ML estimates for real and hypothetical materials (not first-principles results)

AcPdAl (331) (space group P4$_{3}$32, No. 212) by ML-DFT-r2SCAN → ΔE$_{ads}$(CO) at the r²SCAN level -1.7 eV